{"compound": "monoclinic RbMgVCl6", "space_group": "C2", "method": "ML-r2SCAN+U+rVV10 shifted to the HSE06 gap", "direct absorption at 589 nm [per μm]": 0}
{"compound": "tetragonal HYbCu2F8", "space_group": "I422", "method": "ML-r2SCAN shifted to the HSE06 gap", "direct absorption at 589 nm [per μm]": 0}